ML-r2SCAN0 gives Ag2MoO4 (space group Fddd, no. 70) a high-frequency relative permittivity of 3.82.

ML-PBEsol+U gives Cs4CdNi3F12 (space group R-3, no. 148) a high-frequency relative permittivity of 2.60.

ML-r2SCAN meta-GGA gives NaAs4O6Br (space group Pnma, no. 62) a high-frequency relative permittivity of 3.72.

ML-HSE06 hybrid DFT gives C6H5BrN2O2 (space group Pna21, no. 33) a high-frequency relative permittivity of 3.04.

ML-HSE06 hybrid DFT gives Li4O3 (space group P21/m, no. 11) a high-frequency relative permittivity of 2.73.

ML-r2SCAN meta-GGA predicts that Ra2AlO3F (space group P4/nmm) has an optical dielectric constant calculated with r2SCAN of 3.55.

ML-HSE06 hybrid DFT gives PbSbO2F (space group Cmcm, no. 63) a high-frequency relative permittivity of 4.52.

ML-HSE06 hybrid DFT predicts that Cs2Tl8Al10CeGe9O40 (space group P1, no. 1) has a high-frequency relative permittivity of 2.93.